Output of a DFT surrogate for real and hypothetical materials (not calculations).

Calculations on V₃BiTe [P2₁/m, no. 11] with ML-DFT (r2SCAN) yield a bulk elastic modulus of 49.9 GPa.
With ML-DFT (r2SCAN), we obtain for Sr₂Al₂Se₅ [Pbca, no. 61] (for T = 300 K) a lattice thermal conductivity κ_l in the absence of isotopic disorder of 0.99 W/mK.
With ML-r2SCAN+rVV10, we obtain for Si₂BiSe(102̄) surface [Pm, no. 6] a surface formation energy of 0.39 J m-2.
Calculations on Fe₅Al₆(123) surface [Immm, no. 71] with ML-DFT (r2SCAN) yield a ΔE_N* (r2SCAN) of -1.04 eV.
With ML-r2SCAN+rVV10, we obtain for Al₈Si₇GeS₂₄ [P1̄, no. 2] an average electron effective mass of 0.88 m_0.
With ML-r2SCAN+rVV10 with HSE06 band edges, we obtain for a Pd(001)/Li-terminated LiAlO₂(101) (γ-LiAlO2 type) stack an n-type barrier height of 3.20 eV.
Calculations on Na₂YBiS₄ [I4₁32, no. 214] with ML-DFT (r2SCAN) yield an ε_∞ (r2SCAN) of 6.10.
Calculations on a-Si₅₇Se₂₉Te₁₄ with ML-r2SCAN+D3 (remark: a learned potential made the glass) yield an estimated band gap E_g excluding band-tail states of 1.61 eV.
Calculations on Ga₃AsS₃ [R3̄m, no. 166] with ML-hybrid DFT (HSE06) yield an estimated bandgap of 1.07 eV.
Calculations on an Al substitutional on Ga in GaSi₃N₅ [Cm, no. 8] with ML-hybrid DFT (HSE06) (remark: further charges may be stable) yield a charge-state transition level (0/1+) referenced to the VBM of 0.26 eV.
With ML-hybrid DFT (HSE06), we obtain for Li on Zn's site in SrZn2O3 [P-3m1] (remark: further charges may be stable) a charge-state transition level (1-/0) referenced to the VBM of 0.32 eV.
With ML-r2SCAN+rVV10 with HSE06 band edges, we obtain for the Fm3̄m YH₂(111)/F4̄3m CuI(100) interface, coincidence cell 2 (remark: this method failed a lab check) an n-type barrier height of 1.02 eV.